Estimated by a model fitted to DFT

* Ni2B (110) on Sn (110): ML-predicted r2SCAN+rVV10 work of separation per unit area 3.42 J m⁻²
* TaC (100) on Ru2Si (001): ML-predicted r2SCAN+rVV10 work of separation per unit area 2.87 J m⁻²
* P63/mmc Mg(10-10) on Fm-3m LiF(100): ML-predicted r2SCAN+rVV10 (remark: this method failed a lab check: work of separation) work of separation per unit area 0.36 J m⁻²
* WS2 (0001) on Xe (111): ML-predicted r2SCAN+rVV10 work of separation per unit area 0.13 J m⁻²
* Fm-3m Ni(100) on Pnnm CrB4(001): ML-predicted r2SCAN+rVV10 work of separation per unit area 4.84 J m⁻²
* Ca(001) on Zr-ended CaZrO3(010) (orthorhombic perovskite structure): ML-predicted r2SCAN+rVV10 (remark: this method failed a lab check: a work of adhesion's change between two substrates) interface separation energy 1.22 J m⁻²
* P4/mmm TiAl(110) on Fm-3m KCl(100): ML-predicted r2SCAN+rVV10 (remark: this method failed a lab check: work of separation) work of separation per unit area 0.28 J m⁻²
* AuZn (111) on LiGa (111): ML-predicted r2SCAN+rVV10 work of separation per unit area 2.31 J m⁻²
* I4/mmm TiAl3(101) on P-3m1 CaI2(0001): ML-predicted r2SCAN+rVV10 (remark: this method failed a lab check: work of separation) work of separation per unit area 0.32 J m⁻²
* YB2 (11-20) on NbAs (103): ML-predicted r2SCAN+rVV10 work of separation per unit area 2.05 J m⁻²
* LaRh2 (110) on LuS (100): ML-predicted r2SCAN+rVV10 work of separation per unit area 2.69 J m⁻²
* TiSi (001) on Rb2PtS2 (011): ML-predicted r2SCAN+rVV10 (remark: this method failed a lab check: work of separation) work of separation per unit area 0.69 J m⁻²
* AgLaOS (102) on NaCl (100): ML-predicted r2SCAN+rVV10 work of separation per unit area 0.69 J m⁻²
* Hf (10-10) on V5Si3 (101): ML-predicted r2SCAN+rVV10 work of separation per unit area 4.51 J m⁻²
* YB6 (111) on CaNb2O4 (010): ML-predicted r2SCAN+rVV10 (remark: this method failed a lab check: work of separation) work of separation per unit area 0.96 J m⁻²
* Fd-3m YIr2(100) on I-4 Cu2ZnSnS4(100): ML-predicted r2SCAN+rVV10 (remark: this method failed a lab check: work of separation) work of separation per unit area 2.74 J m⁻²
* Ta (110) coating on YVO4 (100): ML-predicted r2SCAN+rVV10 (remark: this method failed a lab check: a work of adhesion's change between two substrates) interface separation energy 1.76 J m⁻²
* ScPd3 (110) on HfB2 (11-20): ML-predicted r2SCAN+rVV10 work of separation per unit area 4.09 J m⁻²
* I41/amd BaCu2O2(100) on P63/mmc WSe2(0001): ML-predicted r2SCAN+rVV10 work of separation per unit area 0.57 J m⁻²
* HfSi2 (010) on Cr (111): ML-predicted r2SCAN+rVV10 work of separation per unit area 4.17 J m⁻²
* YGe3 (010) on Pb (100): ML-predicted r2SCAN+rVV10 work of separation per unit area 1.49 J m⁻²
* Ce (111) coating on HfSiO4 (101): ML-predicted r2SCAN+rVV10 (remark: this method failed a lab check: a work of adhesion's change between two substrates) interface separation energy 2.08 J m⁻²
* Sc2C (0001) on HfO2 (010) (Pbca): ML-predicted r2SCAN+rVV10 (remark: this method failed a lab check: work of separation) work of separation per unit area 2.8 J m⁻²
* CuTe (001) on Hf3Al3C5 (0001): ML-predicted r2SCAN+rVV10 work of separation per unit area 1.48 J m⁻²
* P4/mmm CuAu(101) on P63/mmc Li3As(10-11): ML-predicted r2SCAN+rVV10 (remark: this method failed a lab check: work of separation) work of separation per unit area 1.32 J m⁻²
* Sr (001) coating on Mo-terminated MoB2 (0001): ML-predicted r2SCAN+rVV10 (remark: this method has passed no lab check, and failed one on pairs that react) interface separation energy 1.81 J m⁻²
* Ti3AlN (110) on Sr2SnS4 (010): ML-predicted r2SCAN+rVV10 (remark: this method failed a lab check: work of separation) work of separation per unit area 2.52 J m⁻²
* CoSi (111) on Ca (111): ML-predicted r2SCAN+rVV10 work of separation per unit area 2.63 J m⁻²
* Na (110) coating on MgB-terminated MgB2 (10−14): ML-predicted r2SCAN+rVV10 (remark: this method has passed no lab check, and failed one on pairs that react) interface separation energy 1.06 J m⁻²
* P6/mmm HfB2(0001) on R-3m PtCoO2(01-12): ML-predicted r2SCAN+rVV10 work of separation per unit area 4.62 J m⁻²
* P-6m2 WC(10-11) on Pm-3m SmRh(111): ML-predicted r2SCAN+rVV10 work of separation per unit area 3.71 J m⁻²
* Nb2C (011) on Cu2ZnSnSe4 (100): ML-predicted r2SCAN+rVV10 (remark: this method failed a lab check: work of separation) work of separation per unit area 2.68 J m⁻²